Surrogate-model predictions

Formula  Space group  System  Functional  Remark  Result
theta-Al2O3  -  nearest-neighbour pair of K at a site normally held by Al and Mg occupying one Al site  ML-HSE06  shallow levels aren't counted  transition level for 0/-1 relative to the VBM 1.04 eV
monoclinic HfO2  P21/c  La occupying one Hf site and P at a site normally held by Hf side by side  surrogate HSE06  -  binding energy (positive if they attract) (La_Hf(-1) + P_Hf(+1) → La_Hf–P_Hf(0)) 0.92 eV
wurtzite AlN  P63mc  nearest-neighbour pair of substitutional Ta on the Al site and one Fe atom in place of a host Al atom  ML-HSE06  -  binding energy of the pair in charge state +2 0.05 eV
4H-SiC  -  Be replacing a Si atom next to Sb substituting for C  ML-predicted HSE06  -  binding energy of the +2 complex 3 eV
antiferrodistortive SrTiO3  -  Fe_Ti-Si_Sr pair  ML-estimated HSE06  -  binding energy for E_F pinned at the conduction band's bottom 0.18 eV
wurtzite GaN  -  As atom occupying a N site paired with a K atom at an interstitial site  estimated HSE06  shallow levels aren't counted  +2/+1 level, VBM-referenced 0.05 eV
diamond  -  Al_C-Cl_C pair  surrogate HSE06  -  complex binding energy for total charge -1 1.52 eV
wurtzite BeO  -  complex of tellurium substituting for oxygen and a nitrogen atom at an interstitial site  surrogate HSE06  -  E_B (neutral) 1.22 eV
anatase TiO2  -  -3 state of Ti-site Sb with an adjacent Ti vacancy  estimated r2SCAN  -  migration enthalpy 2.66 eV
AlAs  F-43m  S interstitial in charge state -2, zinc-blende  ML-predicted r2SCAN  -  migration barrier 1.25 eV
GeO2  P42/mnm  H atom at an interstitial site in the -1 charge state, rutile  ML-predicted r2SCAN  -  migration enthalpy 0.71 eV
2H-MoS2  -  C replacing a S atom paired with a Co_i interstitial  ML-predicted HSE06  shallow levels aren't counted  thermodynamic 0/-1 level above the valence band 0.78 eV
2H-WSe2  P63/mmc  F_Se-O_Se complex  ML-predicted HSE06  -  binding energy associated with F_Se(+1) + O_Se(0) → F_Se–O_Se(+1) 0.36 eV
Cu2O  Pn-3m  nearest-neighbor pair of C substituting for Cu and Be at a Cu site  surrogate HSE06  -  binding energy of the neutral pair 1.18 eV
bulk hexagonal BN  -  Ga_B substitutional defect immediately neighbouring C substituting for N  ML-predicted HSE06  -  binding energy associated with C_N(0) + Ga_B(0) → C_N–Ga_B(0) 0.01 eV
Si  Fd-3m  Zr on Si moving with a neighbouring V_Si, q = +2, diamond-cubic  ML-predicted r2SCAN  -  energy barrier for diffusion (excluding formation) 2.16 eV